Source of all values: a machine-learned model estimating the named method's output, not calculations or measurements. Some random noise has been added.

Within the surrogate r2SCAN approximation, the interfacial segregation energy (energy at the preferred interface site, taking the semiconductor interior as zero) for one Nb atom in an interstitial position at the interface between ScGe and Si(110) (remark: an idealized interface) takes the value -2.6 eV.
Entry for the Sc interstitial at an interface site in the TaB<sub>2</sub> (AlB2 type)/Si(111) stack (remark: an idealized interface): surrogate r2SCAN minimum segregation energy (interface minus semiconductor interior, at the most favourable site) = -2.61 eV.
In the surrogate r2SCAN description of interstitial Mo at the TiRu/Si(001) interface (remark: an idealized interface), the segregation energy is about -2.5 eV.
Here the solute segregation energy (energy with the dopant at its preferred interface site less that with it in the semiconductor) for the Co interstitial at the interface of Cu on Ge(110) (remark: an idealized interface) is given by surrogate r2SCAN as -1.23 eV.
In this work, the segregation energy (best interface site versus semiconductor bulk, negative values favour pile-up) for one vanadium atom in an interstitial position at the Si(001) face beneath a layer of RuZn<sub>3</sub> (relaxed from COD 7007706) (remark: an idealized interface) at the surrogate r2SCAN level is -2.68 eV.
The dopant segregation energy (positive if the dopant prefers the semiconductor interior to every interface site) obtained with surrogate r2SCAN for substitutional As on the Ge site at an interface site in the Bi/Ge(111) stack (remark: an idealized interface) is -0.91 eV.
Note that the surrogate r2SCAN segregation energy (negative when the best interface site is more stable than a site inside the semiconductor) for Si substituting for Ge at the Ni<sub>3</sub>Si/Ge(110) interface (remark: an idealized interface) is -0.5 eV.
In this work, the best-site segregation energy (interface minus semiconductor interior) for interstitial Ag at the Si(001) face beneath a layer of ScNiSi (remark: an idealized interface) at the surrogate r2SCAN level is -2.45 eV.
Surrogate r2SCAN bulk-to-interface segregation energy for In on a host lattice site sitting between the BeCu film and the SiGe(001) surface (remark: an idealized interface): about -0.7 eV.
[surrogate r2SCAN] The segregation energy (negative when the best interface site is more stable than a site inside the semiconductor) for one N atom in an interstitial position at the interface of SiGe(001) with an overlayer of alpha-FeSi<sub>2</sub> (tetragonal) (remark: an idealized interface) is -1.9 eV.
For the Hf<sub>5</sub>Ge<sub>3</sub>/Si(111) heterointerface hosting a substitutional Sn atom (remark: an idealized interface), the surrogate r2SCAN segregation energy (best interface site versus semiconductor bulk, negative values favour pile-up) is about -0.3 eV.
This section concerns interstitial Li at an interface site in the ZrNi<sub>2</sub>Si<sub>2</sub> (relaxed from COD 1530965)/Si(001) stack (remark: an idealized interface), whose interfacial dopant segregation energy in surrogate r2SCAN is 0.0 eV.
Checked the surrogate r2SCAN interfacial segregation energy (energy at the preferred interface site, taking the semiconductor interior as zero) for the PdSn<sub>3</sub>/Si(110) interface with an extra vanadium atom between lattice sites (remark: an idealized interface) and got -1.1 eV.
[surrogate r2SCAN] The segregation energy per dopant atom for substitutional Bi at the Ge(001) face beneath a layer of Ni<sub>2</sub>Ge (remark: an idealized interface) is about -1.3 eV.
For the Ti_i defect at the interface between Eu (bcc) and SiGe(001) (remark: an idealized interface), we find the surrogate r2SCAN segregation energy (final minus initial energy as the dopant leaves the semiconductor interior for the best interface site) to be about -1.7 eV.
Entry for Na at an interstitial site at the interface that Si(111) forms with Li (remark: an idealized interface): surrogate r2SCAN interfacial dopant segregation energy = -1.15 eV.
